- Nb2CuAl3 (P63/mmc): ML-r²SCAN ω$_{p}$ 2.59 eV
- VPt gate electrode on ZrO$_{2}$: ML-r²SCAN (remark: a learned potential made the glass; this method failed a lab check) effective metal work function 4.27 eV
- La$_{5}$MnCoNi$_{3}$ intermetallic (P3m1): ML-r²SCAN E$_{form}$ -0.11 eV/atom
- amorphous La$_{0.48}$Nb$_{0.39}$Ti$_{0.13}$O$_{x}$: ML-r2SCAN+rVV10 (remark: a learned potential made the glass) formation energy per atom (E$_{form}$) -3.40 eV/atom
- Ba3TiS5 (I4/mcm), Cl on S's site: ML-r2SCAN+rVV10 with HSE06 band edges (remark: further charges may be stable) (+/0) charge transition level above the VBM 2.07 eV
- In0.6875Al0.0625Ga0.25As0.625P0.375/InAs on GaSb(001): ML-HSE06 + spin-orbit coupling (remark: this method failed a lab check) conduction band offset E$_{c}$(InAs) − E$_{c}$(In$_{0.6875}$Al$_{0.0625}$Ga$_{0.25}$As$_{0.625}$P$_{0.375}$) -0.26 eV
- Ga$_{2}$Se$_{3}$(010) on top of BaI$_{2}$(100): ML-r2SCAN+rVV10 (remark: this method failed a lab check) work of interfacial separation 0.38 J m-2
- Bi$_{5}$O$_{7}$Br (Cmce), single Bi ↔ Br site swap, charge: 0: ML-r²SCAN E$_{f}$ (close antisite pair) 3.38 eV
- MgTi5In2 (Amm2): ML-r²SCAN ω$_{p}$ 1.66 eV
- K$_{2}$ZnGeTe$_{4}$ (I$\bar{4}$): ML-r2SCAN and r2SCAN+rVV10 high-frequency dielectric constant ε$_{∞}$ 6.61
- amorphous Ge$_{0.59}$Sb$_{0.35}$Si$_{0.06}$: ML-r2SCAN+D3 (remark: a learned potential made the glass) predicted band gap excluding tail states 1.17 eV
- calcium antimonide (Ca$_{3}$Sb$_{2}$) (C2/m): ML-DD-RSH-CAM predicted band gap E$_{g}$ 1.55 eV
- NbO(AsO$_{4}$) (P2$_{1}$/c): ML-r2SCAN+rVV10 (remark: without LO-TO splitting) highest phonon wavenumber at q = 0 (without LO–TO splitting) 1025 1/cm
- SbXe$_{2}$F$_{9}$ (Cc), (20$\bar{1}$)-oriented surface: ML-r2SCAN+rVV10 E$_{vac}$ − E$_{VBM}$ 9.01 eV
- Cd9Cu9Bi4Au4 (Cmmm): ML-PBEsol bulk elastic modulus 89 GPa
- KLaW2O8 (I-4): ML-HSE06 high-frequency dielectric constant ε$_{∞}$ 3.43
- Cs$_{4}$VS$_{4}$ (cesium vanadium sulfide) (P4$_{2}$/nmc): ML-HSE06 predicted band gap E$_{g}$ 1.93 eV
- Ca$_{4}$CoO$_{6}$ (calcium cobalt oxide) (R$\bar{3}$c): ML-HSE06 with spin-orbit coupling where it matters, over all directions effective mass of electrons 4.3 mₑ
- V$_{2}$C/3C-SiC(110): ML-r2SCAN with HSE06 band edges (remark: this method failed a lab check) Schottky barrier height for electrons 0.47 eV
- bilayer Ni(OH)2: ML-r2SCAN+rVV10 (remark: this method failed a lab check) interlayer separation energy 0.643 J m-2
- Al$_{4}$GeO$_{8}$ (C2/m), nitrogen interstitial defect ($\mathrm{N_{i}}$): an ML model of the study of a defect (r2SCAN, against HSE06's band edges) (remark: further charges may be stable) defect formation energy E$_{f}$ (E$_{F}$ at midgap, most favorable chemical potentials) 5.71 eV
- Ba$_{3}$Y$_{2}$Se$_{3}$S$_{9}$ (P1): ML-r2SCAN+rVV10 effective mass of electrons 0.50 mₑ
- MgAlO(ScO$_{3}$) (Pnma): ML-r2SCAN, quasi-harmonic to first order average linear CTE at 300 K (r2SCAN) 8.3 10⁻⁶/K
- Ba6Sn9B2Rh4 (P-4m2): ML-r²SCAN shear modulus μ 22.2 GPa